Output of a DFT surrogate for real and hypothetical materials (not simulated directly).

non-crystalline GeYAlOx (Ge:Y:Al = 44:41:15) was studied in ML-r2SCAN meta-GGA (remark: a learned potential made the glass), where its predicted bandgap with tail states equals 4.0 eV. Er₂Mg₃Ge₄ (space group #12) was studied in ML-r2SCAN meta-GGA, where its bulk modulus B equals 68 GPa. Within ML-r2SCAN meta-GGA, non-crystalline Ga-La-Sc-O-N (cation ratio Ga:La:Sc = 58:37:5, N/(N+O) = 0.23) (remark: a learned potential made the glass) is found to have a formation energy per atom of -2.4 eV atom⁻¹. The O–Se antisite pair in BiOSe (space group #139) (charge: 0) was studied in ML-r2SCAN meta-GGA, where its antisite pair formation energy (nearby sites) equals 2.4 eV.